Surrogate-model predictions

| Crystal | Symmetry | Case | Theory | Remark | Result |
|---|---|---|---|---|---|
| diamond cubic Si | Fd3̄m | Ni interstitial defect neighboring an O interstitial defect (Niᵢ–Oᵢ) | ML-hybrid DFT (HSE06) | - | pair binding energy for neutral defects (energy released on pairing) 0.36 eV |
| θ-Al₂O₃ | C2/m | Ga on the Al site neighboring Sn on the Al site (Ga(Al)–Sn(Al)) | surrogate hybrid DFT (HSE06) | - | pair binding energy for neutral defects (energy released on pairing) -0.01 eV |
| Ta | Im-3m | O migration by the vacancy mechanism, bcc, on Ta's site, paired with a vacancy of Ta | surrogate DFT (r2SCAN) | - | migration barrier 1.05 eV |
| InP | F4̄3m | interstitial Mo (Moᵢ) diffusion, zinc-blende, 2+ charge state | ML-predicted DFT (r2SCAN) | - | migration barrier 1.22 eV |
| BeO | P6₃mc | interstitial Ge (Geᵢ) diffusion, wurtzite, 2+ charge state | ML-predicted DFT (r2SCAN) | - | migration barrier 1.64 eV |
| SnO | P4/nmm | Zr migration by the interstitial mechanism, tetragonal, charge +3 | ML-estimated hybrid DFT (HSE06) | - | migration barrier 1.29 eV |
| baddeleyite-type HfO₂ | - | K on the Hf site neighboring Li on the Hf site (K(Hf)–Li(Hf)) | ML-estimated hybrid DFT (HSE06) | - | pair binding energy for E_F = E_v + E_g/2 (energy released on pairing) -0.86 eV |
| h-BN | P63/mmc | B on N's site next to Cd on B's site | ML-estimated hybrid DFT (HSE06) | shallow levels aren't counted | acceptor ionization energy (0/-1) 3.2 eV |
| cubic Y₂O₃ | - | Be on the Y site neighboring N on the O site (Be(Y)–N(O)) | ML-estimated hybrid DFT (HSE06) | shallow levels aren't counted | (+4/+3) thermodynamic transition level above the valence band edge 0.58 eV |
| wurtzite AlN | - | C on the N site neighboring Fe on the Al site (C(N)–Fe(Al)) | surrogate hybrid DFT (HSE06) | shallow levels aren't counted | (+1/0) thermodynamic transition level above the valence band edge 0.7 eV |
| Si₃N₄ | P6₃/m | interstitial Ga (Gaᵢ) diffusion, β-phase, 1- charge state | surrogate hybrid DFT (HSE06) | - | migration barrier 0.22 eV |
| ZnO | P63mc | Pt migration by the interstitial mechanism, wurtzite, charge +2 | surrogate DFT (r2SCAN) | - | migration barrier 1.35 eV |
| wurtzite GaN | P63mc | Hf on Ga's site next to a vacancy of Ga | ML-predicted hybrid DFT (HSE06) | - | pair binding energy for neutral defects (energy released on pairing) 2.82 eV |
| β-Ga₂O₃ | - | P on the Ga site neighboring an O self-interstitial (P(Ga)–Oᵢ) | estimated hybrid DFT (HSE06) | - | pair binding energy for n-type limit, E_F = E_c (energy released on pairing) 1.42 eV |
| ceria (CeO2) | Fm-3m | Fe on Ce's site next to Mg on Ce's site | ML-estimated hybrid DFT (HSE06) | shallow levels aren't counted | donor ionization energy (+1/0) 2.63 eV |
| InGaZnO₄ | P2/m | B on the Ga site neighboring an In antisite on the O site (B(Ga)–In(O)), an ordered alloy | estimated hybrid DFT (HSE06) | - | pair binding energy for B(Ga)⁰ + In(O)⁺⁵ -> (B(Ga)–In(O))⁺⁵ (energy released on pairing) 2.1 eV |